Output of a DFT surrogate (not simulated directly)

[ML-r2SCAN] ordered TiSb0.5P0.5 (R3m, No. 160): ħω_p = 1.48 eV
[ML-r2SCAN] intermetallic Ca3AuIn2 (P4/mmm, No. 123): ħω_p = 5.83 eV
[ML-r2SCAN] intermetallic Ta2V3Ir (R-3m, No. 166): ħω_p = 3.78 eV
[ML-r2SCAN] intermetallic Zr2TaCo3 (P6_3/mmc, No. 194): ħω_p = 2.75 eV
[ML-r2SCAN] calcium scandium platinum phosphide Ca2ScPt7P3 (I-4m2, No. 119): ħω_p = 2.59 eV
[ML-r2SCAN+rVV10, from the Fermi surface] KPu2I3Br3 (P-31m, No. 162): average plasma frequency ω_p = 0.39 eV
[ML-r2SCAN] intermetallic UV2Co9Rh2 (C2/m, No. 12): ħω_p = 2.63 eV
[ML-r2SCAN+rVV10] intermetallic Ba4PdPt (C2/m, No. 12): ħω_p = 2.28 eV
[ML-r2SCAN] zirconium copper phosphide ZrCu2P2 (Cmcm, No. 63): ħω_p = 3.85 eV
[ML-r2SCAN] Pd2CuSc3Ga3 (P-62m): ħω_p = 3.78 eV
[ML-r2SCAN] Ti3CP (Cmcm, No. 63): ħω_p = 3.12 eV
[ML-r2SCAN] intermetallic Y2CoIrAl4 (Amm2, No. 38): ħω_p = 3.56 eV
[ML-r2SCAN] ordered Y3SnSe1.5S0.5 (Ccce, No. 68): ħω_p = 3.19 eV
[ML-r2SCAN] Y2PtS (Cmcm): ħω_p = 3.55 eV
[ML-r2SCAN] Ba2Sr2La3Ge3Au6 (P1, No. 1): ħω_p = 1.72 eV
[ML-r2SCAN+rVV10] indium protactinium plutonium telluride In3PaPu2Te6 (C2/m, No. 12): ħω_p = 0.72 eV
[ML-r2SCAN] intermetallic CaMnCu4 (F-43m, No. 216): ħω_p = 4.82 eV
[ML-r2SCAN] Sm2Ni3Si5 (Ibam): ħω_p = 3.37 eV
[ML-r2SCAN] intermetallic SmGa2 (Fm-3m, No. 225): ħω_p = 4.78 eV
[ML-r2SCAN] intermetallic Cu2AuMn5 (Fmmm, No. 69): ħω_p = 3.85 eV
[ML-r2SCAN] intermetallic Mg3Pd3Au2 (Cmcm, No. 63): ħω_p = 5.43 eV
[ML-r2SCAN] cobalt nickel germanide Co2NiGe (Cmmm, No. 65): ħω_p = 4.63 eV
[ML-r2SCAN] intermetallic YbAuGa (Pnma, No. 62): ħω_p = 3.33 eV
[ML-r2SCAN] niobium cobalt boride Nb2Co21B6 (Fm-3m, No. 225): ħω_p = 2.51 eV